Machine-learning estimates, not calculations

At the surrogate HSE06 level, interstitial K next to interstitial Li in zinc-blende GaAs (F-43m) shows a complex binding energy for neutral pair from neutral constituents (isolated defects minus complex) of -0.07 eV.
According to estimated HSE06, a N$_{\mathrm{O}}$-Si$_{\mathrm{i}}$ pair in alpha-quartz SiO$_2$ (P3$_2$21) has a complex binding energy for N$_{\mathrm{O}}$[0] + Si$_{\mathrm{i}}$[2+] ⇌ (N$_{\mathrm{O}}$-Si$_{\mathrm{i}}$)[2+] (isolated defects minus complex) of 1.95 eV.
According to ML-HSE06, As on Ga's site next to Si on O's site in β-Ga2O3 (C2/m) has a complex binding energy for As$_{\mathrm{Ga}}$[2+] + Si$_{\mathrm{O}}$[5+] ⇌ (As$_{\mathrm{Ga}}$-Si$_{\mathrm{O}}$)[7+] (isolated defects minus complex) of -2.07 eV.
At the ML-HSE06 level, an Ag$_{\mathrm{Zn}}$-Cu$_{\mathrm{Zn}}$ pair in wurtzite ZnO (P6$_3$mc) shows a complex binding energy for neutral pair from neutral constituents (isolated defects minus complex) of 0.26 eV.
At the surrogate HSE06 level, a vacancy of Zr next to interstitial Co in HfZrO4 (Pc) (an ordered alloy) shows a complex binding energy for V$_{\mathrm{Zr}}$[4-] + Co$_{\mathrm{i}}$[2+] ⇌ (V$_{\mathrm{Zr}}$-Co$_{\mathrm{i}}$)[2-] (isolated defects minus complex) of 3.46 eV.
According to estimated HSE06, an Al$_{\mathrm{Si}}$-Ge$_{\mathrm{C}}$ pair in 4H-SiC has a complex binding energy for Al$_{\mathrm{Si}}$[0] + Ge$_{\mathrm{C}}$[+] ⇌ (Al$_{\mathrm{Si}}$-Ge$_{\mathrm{C}}$)[+] (isolated defects minus complex) of 0.94 eV.
At the ML-estimated HSE06 level, a F$_{\mathrm{O}}$-Na$_{\mathrm{Hf}}$ pair in monoclinic HfO$_2$ (P2$_1$/c) shows a complex binding energy for F$_{\mathrm{O}}$[+] + Na$_{\mathrm{Hf}}$[-] ⇌ (F$_{\mathrm{O}}$-Na$_{\mathrm{Hf}}$)[0] (isolated defects minus complex) of 0.98 eV.
According to ML-HSE06, Cl on O's site next to Nb on Zr's site in monoclinic ZrO2 (P21/c) has a complex binding energy for neutral pair from neutral constituents (isolated defects minus complex) of 1.07 eV.
At the estimated HSE06 level, a Pd$_{\mathrm{Si}}$-K$_{\mathrm{i}}$ pair in diamond cubic Si shows a complex binding energy for Pd$_{\mathrm{Si}}$[0] + K$_{\mathrm{i}}$[+] ⇌ (Pd$_{\mathrm{Si}}$-K$_{\mathrm{i}}$)[+] (isolated defects minus complex) of 0.29 eV.
According to ML-predicted HSE06, an Al$_{\mathrm{Ga}}$-As$_{\mathrm{O}}$ pair in monoclinic indium gallium zinc oxide InGaZnO$_4$ (P2/m) (chemically ordered alloy) has a complex binding energy for Al$_{\mathrm{Ga}}$[0] + As$_{\mathrm{O}}$[3+] ⇌ (Al$_{\mathrm{Ga}}$-As$_{\mathrm{O}}$)[3+] (isolated defects minus complex) of 0.23 eV.
At the ML-HSE06 level, Fe on Al's site next to Zn on Al's site in wurtzite AlN (P63mc) shows a complex binding energy for Fe$_{\mathrm{Al}}$[-] + Zn$_{\mathrm{Al}}$[-] ⇌ (Fe$_{\mathrm{Al}}$-Zn$_{\mathrm{Al}}$)[2-] (isolated defects minus complex) of -0.49 eV.
At the surrogate HSE06 level, an In$_{\mathrm{Ga}}$-P$_{\mathrm{i}}$ pair in 3C-GaP shows a complex binding energy for In$_{\mathrm{Ga}}$[0] + P$_{\mathrm{i}}$[-] ⇌ (In$_{\mathrm{Ga}}$-P$_{\mathrm{i}}$)[-] (isolated defects minus complex) of 0.02 eV.